Properties predicted by machine learning for known or invented materials (not calculations).

Ca3SrSi2O8 (R-3) was studied in ML-DFT-r2SCAN (remark: without LO-TO splitting), where its highest zone-center phonon frequency equals 1006 cm⁻¹.

Within ML-DFT-r2SCAN, Mg2(O2)F2 (C2/m) is found to have an electronic permittivity of 2.31.

The (100) surface plane of RuSe₂Br₂ (C2/m, #12) was studied in ML-DFT-r2SCAN, where its ionization potential equals 5.67 eV.

Within ML-r²SCAN with HSE06's shift, amorphous Ga58Al35Nb7 oxide (remark: a learned potential made the glass; this method failed a lab check) is found to have a predicted Tauc gap of 4.21 eV.

Ti₇Zr₉B₃S₁₁Cl₂ (Imm2, #44) was studied in ML-DFT-r2SCAN, where its predicted band gap equals 0.00 eV.

the TaMoN/SiGe(100) interface was studied in ML-DFT-r2SCAN, where its interface energy equals 0.63 J/m².

a-Zr₀.₈Ta₀.₂O₂.₁/1L-WSe₂ was studied in ML-r²SCAN with hybrid band edges (remark: a learned potential made the glass; this method failed a lab check), where its electron barrier equals 0.85 eV.

amorphous SiO₂/HfO₂ with a dipole layer of Zr oxide (3.6×10¹⁴ cations/cm²) was studied in ML-DFT-r2SCAN (remark: a learned potential made the glass; this method failed a lab check; the HfO2 is largely crystalline), where its threshold shift equals -0.091 V.

LiB₆C (Amm2, #38) was studied in ML-DFT-r2SCAN, where its shear modulus equals 189 GPa.

A Cl atom occupying a S lattice site in tin sulfide SnS₂ (R3̄m, #166) was studied in ML-DD-RSH-CAM (remark: further charges may be stable), where its transition level above valence band (+1/0) equals 2.45 eV.

AgAsSe₂ (P1̄, #2) was studied in ML-DFT-r2SCAN (remark: without LO-TO splitting), where its highest zone-center phonon frequency equals 250 cm⁻¹.

Within ML-DFT-r2SCAN, the ScAs/AlN(0001̄) interface is found to have an interface energy of 2.04 J/m².